Approximate values from a learned model for materials that may not exist (not first-principles results).

Ca9 Fe1 O10 (C2/m) by ML-r2SCAN+U, with PBEsol+U's ε∞ => static εr 16.9
amorphous Sn82La12Si6 oxide by ML-r2SCAN with HSE06's shift (remark: a learned potential made the glass; this method failed a lab check) => predicted Tauc bandgap Eg 2.71 eV
Fe2 Ni1 O8 P2 (P21), (11-1) slab, from the bulk band edges by ML-HSE06 => VBM depth below vacuum 6.42 eV
Ca3 Ga3 O14 Si2 Ta1 (P321), (10-10) slab, from the bulk band edges by ML-HSE06 => VBM depth below vacuum 8.88 eV
Al0.56Si0.23Y0.16Sc0.05O1.62 glass by an ML model of a learned potential => density 3.21 g/cc
As2 Ir1 (Pca21) by ML-HSE06 => predicted bandgap energy 1.09 eV
amorphous Al39Ge36Ni25 oxide by ML-r2SCAN+rVV10 (remark: a learned potential made the glass) => elastic modulus 106 GPa
Al2 C3 Cr2 (C2/m), one chromium and one aluminum atom with their lattice sites swapped, charge: 0 by ML-r2SCAN => formation energy of a pair of neighbouring anti-site defects 1.17 eV
As3 Co5 Sr1 (Cmcm) by ML-PBEsol => elastic shear modulus 72 GPa
AuAl2 on SiGe(110) by ML-r2SCAN => areal energy density of the interface 1.02 J m⁻²
V(110) on ScPO4(100) (zircon structure) by ML-r2SCAN+rVV10 with HSE06 band edges => Ec − EF at the interface 1.91 eV
Br1 Mg2 N1 (Pna21) by ML-r2SCAN (remark: without LO-TO splitting) => top zone-centre optical mode 678 cm-1
As1 F6 N1 O1 (C2/c) by ML-r2SCAN+rVV10 => predicted bandgap energy 3.20 eV
LaPdIn4 (Cmcm) by ML-r2SCAN => incompressibility 71 GPa
Pd5B2 in contact with InAlP2(110) by ML-r2SCAN => areal energy density of the interface 0.40 J m⁻²
B0.7Hf0.3O1.65 deposited on Ge by ML-r2SCAN with hybrid band edges (remark: a learned potential made the glass; this method failed a lab check) => conduction-edge offset (barrier for electrons) 3.83 eV
NiCoAs4 (P2/m), (10-1) surface by ML-r2SCAN => WF 5.01 eV
Ca1 Te1 (Fm-3m), (111) slab, from the bulk band edges by ML-r2SCAN+rVV10 => VBM depth below vacuum 4.15 eV
LaAlO3(01-12) (R-3c) covered by Ra(100) (Im-3m), coincidence cell 3 by ML-r2SCAN+rVV10 (remark: this method failed a lab check) => ideal work of separation 1.36 J m⁻²
Cu2 O4 Ti1 (P1) by ML-r2SCAN => incompressibility 144 GPa
S0.71Sb0.29 glass by an ML model of a learned potential => density 3.61 g/cc
Br1 C1 Gd2 (P63/mmc) by ML-r2SCAN, quasi-harmonic to first order => r2SCAN-calculated average linear thermal expansivity at T = 300 K 13.1 10⁻⁶/K
Ca2 La3 S6 (I-4m2) by ML-r2SCAN => ΔEf -2.43 eV/atom
Hf3 O12 Sn4 Ti1 (Pm) by ML-r2SCAN => predicted bandgap energy 2.57 eV
S0.47As0.29Ge0.24 glass by an ML model of a learned potential => density 3.30 g/cc
Ba1 Mg1 Mo1 O5 (Cmc21), (190) slab by ML-RPBE => RPBE ΔE_ads(*C) 4.26 eV
Dy in contact with ZnO(10-10) by ML-r2SCAN with HSE06 band edges (remark: this method failed a lab check; 4f levels left out) => Ec − EF at the interface -0.15 eV
Cs1 Ga1 P2 S5 Se2 (C2) by ML-r2SCAN+rVV10 => hole effective mass mp* 1.99 m_e
fcc Au, isolated Co impurity by ML-r2SCAN => enthalpy of solution from the pure element 0.64 eV
Fe3 Li5 O8 (Cmc21) by ML-r2SCAN+U (remark: without LO-TO splitting) => top zone-centre optical mode 674 cm-1
Gd3Si4Ni18B8 (C2/m) by ML-PBEsol => resistivity ρ at 300 K 61 micro-ohm cm
F2 Na2 O1 (C2/m), neutral Va_{O} defect, O-rich limit by ML-r2SCAN => defect formation energy 1.34 eV